Machine-learned estimates follow: all values approximate what the named method would give, and none is a calculation or measurement. Some random noise has been added.

The best-site segregation energy (interface minus semiconductor interior) obtained with ML-r2SCAN for one nitrogen atom in place of a host Si atom at the interface of a-Ca$_{0.8}$Ge$_{0.2}$O$_{1.2}$ on SiGe(100) (remark: an idealized interface; a learned potential made the glass) is about -1.98 eV.
Note that the ML-HSE06 association energy (isolated defects minus complex) for neutral defects for the complex formed by a substitutional Ti impurity and a substitutional In impurity (TiGe–InGe) in germanium is -0.01 eV.
Based on ML-r2SCAN+rVV10, the relaxed interfacial work of separation for the In(101)-on-TeO$_{2}$(101) (paratellurite type) interface carrying a sheet density of 1.4e15 hydrogen atoms per cm² (remark: this method failed a lab check: a work of adhesion's change between two substrates) is estimated at 0.4 J m-2.
As for the Au(111)/CoSi(110) (FeSi type) interface after the addition of boron at a coverage of 0.55 ML (remark: not checked against measurements), the relaxed separation work (lower of the values for leaving the impurity on the film or on the substrate) with ML-r2SCAN comes out at about 1.5 J m-2.
The ML-r2SCAN+rVV10 prediction for the relaxed work of separation (impurity left on the energetically preferred surface) of an overlayer of Rh(001) on PdCoO$_{2}$(01-12) (delafossite type) with 10.4 atoms of manganese per square nanometre at the buried interface (remark: this method has passed no lab check, and failed one on pairs that react) is about 3.6 J m-2.
Our ML-HSE06 estimate of the binding energy Eb (positive if bound) for neutral pair from neutral constituents for Auᵢ–Taᵢ in 2H-MoS₂ (P6₃/mmc) is 0.6 eV.
For the pair binding energy (positive = bound) for neutral defects for H_O-V_O in tetragonal GeO2, the ML-HSE06 value is 0.50 eV.
Next is lithium at an interstitial site neighboring niobium at the titanium position (Li<sub>i</sub>–Nb<sub>Ti</sub>) in anatase TiO<sub>2</sub>, where ML-HSE06 puts the binding energy of the complex for neutral defects (positive if bound) at 0.4 eV.
According to ML-r2SCAN, the relaxed work of adhesion for CuAu(101) on LiF(001) (rock salt type) with oxygen at an areal density of 2.5 nm^-2 between them (remark: not checked against measurements) equals 0.1 J m-2.
ML-r2SCAN predicts the minimum segregation energy (interface minus semiconductor interior, at the most favourable site) for an extra chlorine atom between lattice sites where Mg (hcp) meets Si(100) (remark: an idealized interface) to be about -2.7 eV.
Applied to Hf on Zn's site next to interstitial Ni in zinc-blende ZnS (F-43m), ML-HSE06 gives the binding energy (positive if they attract) (between neutral defects) as 1.9 eV.
According to ML-HSE06, the binding energy (positive if they attract) (between neutral defects) for a complex of a single vacancy and a Fe interstitial in diamond-cubic Ge equals 2.95 eV.
If you need the interfacial segregation energy for the LaGe (relaxed from COD 7222537)/SiGe(110) interface with aluminum at an interstitial site (remark: an idealized interface), ML-r2SCAN gives -2.80 eV.
The ML-r2SCAN+rVV10 value of the relaxed film-substrate work of separation for an interface holding an amount of boron equivalent to 3/4 ML between Al(111) and HfSi$_{2}$(101) (C49 type) (remark: this method has passed no lab check, and failed one on pairs that react) is 2.10 J m-2.
Applied to sulfur substituting for Ge at the NiSi$_{2}$/Ge(110) interface (remark: an idealized interface), ML-r2SCAN gives the dopant segregation energy (best interface site relative to the semiconductor interior, negative if the interface is preferred) as -1.76 eV.
In this work, the binding energy (positive if they attract) (between neutral defects) for a vacancy of O next to F on O's site in alpha-quartz GeO2 (P3121) at the ML-HSE06 level is about 1.14 eV.
